Machine-learning estimates, not calculations

Crystal; Theory; Remark; Interfacial work of separation [J m-2]
P6/mmm La10Si8O3(10-10) on Fm-3m Pt(110); ML-predicted r²SCAN+rVV10; -; 4.38
Pb(001) on a δ-MoN-structured MoN(0001) substrate; ML-predicted r²SCAN+rVV10; this method has passed no lab check, and failed one on pairs that react; 1.4
Er(10-11) [P63/mmc]/TbAs(100) [Fm-3m] junction; ML-predicted r²SCAN+rVV10; -; 2.43
Ni(001) on a Ti-terminated 211 MAX-structured Ti2AlN(0001) substrate; ML-predicted r²SCAN+rVV10; this method has passed no lab check, and failed one on pairs that react; 5.88
PdCu3(110) [Pm-3m]/VB(010) [Cmcm] junction; ML-predicted r²SCAN+rVV10; -; 3.97
PtSi(100) [Pnma]/SnF3(111) [Fm-3m] junction; ML-predicted r²SCAN+rVV10; this method failed a lab check: work of separation; 1.08
P213 CoSi(100) on Fm-3m DyH2(111); ML-predicted r²SCAN+rVV10; -; 2.47
Fm-3m SnTe(111) on R-3m NaLuS2(0001); ML-predicted r²SCAN+rVV10; -; 0.62
CaAg(010) [Cmcm]/SrZrN2(10-14) [R-3m] junction; ML-predicted r²SCAN+rVV10; this method failed a lab check: work of separation; 0.71
Ca(111) [Fm-3m]/CoSi2(111) [Fm-3m] junction; ML-predicted r²SCAN+rVV10; -; 3.08
Ibam V6Si5(010) on Pnma Pt3Ge2(101); ML-predicted r²SCAN+rVV10; -; 3.33
P-3m1 Co2AlSi2(01-11) on P21/c MoO2(100); ML-predicted r²SCAN+rVV10; -; 1.68